Values estimated by a neural network for materials that may not exist:

ML-DFT-r2SCAN gives In8CoCa2 (110) (space group P4/mmm, No. 123) a work function Φ of 3.8 eV.
ML-r2SCAN+rVV10 predicts that PtNb2Te6 (space group C2/m, No. 12) has a plasma frequency ωp of 2.0 eV.
ML-DFT-r2SCAN predicts that CuCo2MnN (010) (space group C2/m, No. 12) has a meta-GGA (r2SCAN) adsorption energy for *Cl of -1.6 eV.
ML-r2SCAN+rVV10 with HSE06 band edges predicts that an In substitutional on Sn (InSn) in Sn2CdBeAs4 (space group I-4, No. 82) (at the chemical potential limit most favorable to the defect) (remark: further charges may be stable) has a formation energy with the Fermi level at midgap of 0.1 eV.
ML-r2SCAN+rVV10 gives F-43m ZnTe(100) on I41/amd HfSiO4(110) (remark: this method failed a lab check) a separation work of 0.4 J/m^2.
ML-r2SCAN+U and HSE06 gives AlLiSi2O6 (space group C2/c, No. 15) an electronic dielectric constant of 2.7.
ML-r2SCAN+rVV10 predicts that PtS2 monolayer contacted by TaN(100) has a rigid work of separation of 2.9 J/m^2.
ML-r2SCAN on a learned potential's paths predicts that Pr migration by the vacancy mechanism in PrSi2 (space group I41/amd) (path: the easiest) has a migration barrier of 2.4 eV.
ML-r2SCAN with HSE06's shift predicts that amorphous 88.3ZrO2–11.7Bi2O3 (mol%) (remark: a learned potential made the glass; this method failed a lab check) has a predicted optical band gap Eg from the Tauc plot of 4.2 eV.
ML-DFT-r2SCAN gives TcSc6Sb5 (space group Cmmm, No. 65) a predicted band gap of 0.0 eV.
ML-DFT-r2SCAN gives Ca2AgAlF8 (space group C2) an electronic dielectric constant of 2.2.
ML-DFT-r2SCAN predicts that CaLaGe2Zn2 (space group P-3m1, No. 164) has a plasma frequency ωp of 2.9 eV.
ML-r2SCAN+rVV10 gives BiTaVO6 (space group P312) a bulk elastic modulus of 163 GPa.
ML-r2SCAN+rVV10 with HSE06 band edges predicts that TiAl(101) on Y2Si2O7(111) (thortveitite structure) has an electron barrier height of 1.8 eV.
ML-r2SCAN+rVV10 predicts that Sr2YBiO6 (space group P21/c) has a shear modulus μ of 71 GPa.
ML-DFT-HSE06 predicts that Fr4MoF7 (space group C2/m) has a predicted band gap of 3.2 eV.
ML-r2SCAN with HSE06 band edges gives a Ga-site vacancy (VGa) in GaIn7O12 (space group C2/c, No. 15) (at the chemical potential limit most favorable to the defect) (remark: further charges may be stable) a formation energy with the Fermi level at midgap of 6.2 eV.
ML-DFT-r2SCAN gives an amorphous SiO2/HfO2 gate stack with 3.6×10¹⁴ cations/cm² in its 50% Pa–50% Ti oxide dipole layer (remark: a learned potential made the glass; this method failed a lab check; the HfO2 is largely crystalline) a gate threshold voltage shift of -0.15 V.
ML-r2SCAN+rVV10 gives GaMn3Sc3Ba6S15 (space group Ima2, No. 46) a mean κ_lat at 300 K with no phonon–isotope scattering (r2SCAN phonon BTE) of 1.3 W/(m·K).
ML-r2SCAN+rVV10 with HSE06 band edges predicts that a 3C-Ag(111) contact to tetragonal CdAs2(110) (remark: this method failed a lab check) has an electron barrier height of 0.2 eV.
ML-DFT-r2SCAN predicts that CdVAl3Ca2S9 (space group R-3, No. 148) (temp. 300 K) has a κ_lat without phonon-isotope scattering of 1.6 W/(m·K).
ML-r2SCAN with HSE06 band edges gives a N substitutional on O (NO) in SnCdO3 (space group R3c, No. 161) (remark: further charges may be stable) an ε(0/−) − Ev of 2.2 eV.
ML-DFT-r2SCAN predicts that ScPt2Zn2Ga2 (space group R-3m) has a bulk elastic modulus of 127 GPa.
ML-r2SCAN+rVV10 gives the TiAl(101)–TaB(101) (CrB structure) interface (remark: this method failed a lab check) an ideal work of separation (W_sep) of 4.1 J/m^2.